Rough figures, taken from calculations and perturbed at random

Q: What does approximate HSE06 hybrid DFT give for a Ga vacancy neighboring a Fe dopant on a Ga site (VGa–FeGa) in alpha-GaN?
A: The binding energy (positive if they attract) (Fe_Ga(0) + v_Ga(+1) → Fe_Ga–v_Ga(+1)) is 0.21 eV.

Q: What does approximate HSE06 hybrid DFT give for a vanadium dopant on a Si site neighboring a Ga dopant on a Si site in 4H-SiC?
A: The transition level above valence band (-1/-2) is 2.11 eV.

Q: What does approximate HSE06 hybrid DFT give for an Y dopant on a Hf site neighboring a Ba dopant on a Hf site (YHf–BaHf) in monoclinic HfO$_2$ (P2$_1$/c, monoclinic) (remark: Ba_Hf–Y_Hf(0) has rearranged away from the named sites; the host may rearrange around Ba_Hf–Y_Hf(0); Ba_Hf–Y_Hf(-1) has rearranged away from the named sites; the host may rearrange around Ba_Hf–Y_Hf(-1))?
A: The transition level above valence band (0/-1) is 0.95 eV.

Q: What does approximate r2SCAN meta-GGA give for diffusion of Al-site Hf via Al vacancies in wurtzite AlN (q = -2)?
A: The migration barrier (in all three dimensions) is 2.99 eV.

Q: What does approximate HSE06 hybrid DFT give for a Mo vacancy neighboring a N dopant on a S site (VMo–NS) in 2H-MoS$_2$ (P6$_3$/mmc, hexagonal) (remark: N_S–v_Mo(-1) can rearrange into a lower defect; the host may rearrange around N_S–v_Mo(-2); N_S–v_Mo can rearrange into a lower defect)?
A: The transition level above valence band (-1/-2) is 1.08 eV.

Q: What does approximate HSE06 hybrid DFT give for a Si dopant on an Al site neighboring a C dopant on an O site (SiAl–CO) in corundum (Al$_2$O$_3$) (remark: some electrons of Si_Al(-3) may be the host's own)?
A: The binding energy (positive if they attract) (Fermi level at the conduction band's bottom) is 0.42 eV.

Q: What does approximate HSE06 hybrid DFT give for N on O's site next to a vacancy of O in hexagonal La2O3 (P-3m1) (remark: a level of N_O–v_O may be missing)?
A: The transition level below conduction band (-2/-3) is -0.11 eV.

Task: estimate the approximate HSE06 hybrid DFT result for a La dopant on a Hf site (LaHf) in ordered Hf$_{0.5}$Zr$_{0.5}$O$_2$ (Pc, monoclinic) (ordered arrangement of the alloy atoms).
Answer: transition level below conduction band (0/-1) 4.53 eV

Q: What does approximate HSE06 hybrid DFT give for a Zr dopant on a Ga site neighboring a Li dopant on a Ga site (ZrGa–LiGa) in monoclinic Ga$_2$O$_3$?
A: The binding energy (positive if they attract) (Li_Ga(-1) + Zr_Ga(+1) → Li_Ga–Zr_Ga(0)) is 0.62 eV.

Task: estimate the approximate HSE06 hybrid DFT result for Ta on W's site next to a vacancy of W in 2H-WSe2 (P63/mmc) (remark: Ta_W–v_W(-3) may not be converged).
Answer: transition level above valence band (-2/-3) 1.39 eV

Q: What does approximate HSE06 hybrid DFT give for a Ge vacancy neighboring a B dopant on a Si site (VGe–BSi) in zinc-blende Si$_{0.5}$Ge$_{0.5}$ (F-43m, cubic) (ordered arrangement of the alloy atoms) (remark: B_Si–v_Ge(-1) can rearrange into a lower defect; B_Si(-1) can rearrange into a lower defect; v_Ge(-1) can rearrange into a lower defect)?
A: The binding energy (positive if they attract) (Fermi level at mid-gap) is -0.18 eV.

Q: What does approximate HSE06 hybrid DFT give for the H interstitial neighboring a Ga dopant on an In site (H$_{\mathrm{i}}$–Ga$_{\mathrm{In}}$) in cubic In$_2$O$_3$?
A: The binding energy (positive if they attract) (Ga_In(0) + H_i(+1) → Ga_In–H_i(+1)) is 0.2 eV.

Task: estimate the approximate HSE06 hybrid DFT result for a C dopant on a B site neighboring an Al dopant on a B site (CB–AlB) in h-BN.
Answer: binding energy (positive if they attract) (Al_B(0) + C_B(0) → Al_B–C_B(0)) 0.63 eV

Q: What does approximate HSE06 hybrid DFT give for an O vacancy neighboring a Hf dopant on a Zr site (VO–HfZr) in monoclinic ZrO$_2$?
A: The transition level above valence band (0/-1) is 4.85 eV.

Q: What does approximate HSE06 hybrid DFT give for substitutional Te neighboring substitutional Au (TeSi–AuSi) in Si-I?
A: The binding energy (positive if they attract) (Au_Si(-1) + Te_Si(0) → Au_Si–Te_Si(-1)) is 1.7 eV.

Q: What does approximate HSE06 hybrid DFT give for a Si vacancy neighboring a C dopant on a Si site (VSi–CSi) in β-Si$_3$N$_4$ (remark: the host may rearrange around C_Si–v_Si(-2); C_Si–v_Si can rearrange into a lower defect; v_Si can rearrange into a lower defect)?
A: The binding energy (positive if they attract) (Fermi level at mid-gap) is 1.15 eV.

Q: What does approximate HSE06 hybrid DFT give for a Hf dopant on a Si site neighboring a B dopant on a Si site (HfSi–BSi) in alpha-quartz SiO$_2$ (P3$_2$21, trigonal)?
A: The binding energy (positive if they attract) (B_Si(-1) + Hf_Si(0) → B_Si–Hf_Si(-1)) is 0.35 eV.

Task: estimate the approximate HSE06 hybrid DFT result for Ti migration by the interstitial mechanism in C (Fd-3m) (diamond-cubic, charge 0).
Answer: migration barrier (in all three dimensions) 1.01 eV

Task: estimate the approximate HSE06 hybrid DFT result for an In dopant on a Zn site neighboring an Ag dopant on a Zn site (InZn–AgZn) in B4 ZnO.
Answer: binding energy (positive if they attract) (Ag_Zn(-1) + In_Zn(+1) → Ag_Zn–In_Zn(0)) 0.59 eV

Task: estimate the approximate r2SCAN meta-GGA result for Co diffusing interstitially in tetragonal SnO (q = +1, unpaired electrons: 2).
Answer: migration barrier (within the (0 0 1) plane) 0.6 eV

Q: What does approximate HSE06 hybrid DFT give for a zinc–selenium divacancy (VZn–VSe) in zinc-blende ZnSe (F-43m, cubic)?
A: The binding energy (positive if they attract) (v_Se(+2) + v_Zn(-1) → v_Se–v_Zn(+1)) is 1.47 eV.

Q: What does approximate HSE06 hybrid DFT give for a Ti dopant on a Hf site neighboring a P dopant on a Si site (TiHf–PSi) in hafnon (HfSiO$_4$)?
A: The binding energy (positive if they attract) (P_Si(+1) + Ti_Hf(-1) → P_Si–Ti_Hf(0)) is 0.57 eV.

Q: What does approximate HSE06 hybrid DFT give for Ru diffusing interstitially in rutile GeO$_2$ (q = +2)?
A: The migration barrier (along [1 0 0]) is 2.88 eV.

Q: What does approximate HSE06 hybrid DFT give for diffusion of As-site S via As vacancies in zinc-blende AlAs (q = -2)?
A: The migration barrier (in all three dimensions) is 2.72 eV.

Q: What does approximate r2SCAN meta-GGA give for Sc migration by the vacancy mechanism in GaP (F-43m) (zinc-blende, on Ga's site, paired with a vacancy of Ga, charge -3)?
A: The migration barrier (in all three dimensions) is 2.2 eV.

Task: estimate the approximate HSE06 hybrid DFT result for Al on Zn's site next to Sn on Ga's site in InGaZnO4 (P2/m) (an ordered alloy).
Answer: binding energy (positive if they attract) (Al_Zn(+1) + Sn_Ga(+1) → Al_Zn–Sn_Ga(+2)) -0.23 eV

Q: What does approximate r2SCAN meta-GGA give for diffusion of Nb-site Ta via Nb vacancies in bcc Nb?
A: The migration barrier (in all three dimensions) is 0.11 eV.